| formula | symmetry | theory | mean acoustic wave velocity [km s⁻¹] |
|---|---|---|---|
| LaMn$_4$V$_2$Zn$_2$Ge$_3$ | Fm$\bar{3}$m, #225 | ML-r2SCAN | 2.94 |
| VCrPt2 | Cmmm | ML-r2SCAN | 3.20 |